Values estimated by a neural network for materials that may not exist

compound  space group  case  method  result
AuAl5S8  F-43m  at a temperature of 300 K  ML-r²SCAN  frequency below which heat is carried (90%) 274 cm-1
Ba2Co3Ge  R-3m  -  ML-r²SCAN  lowest plasmon 10.8 eV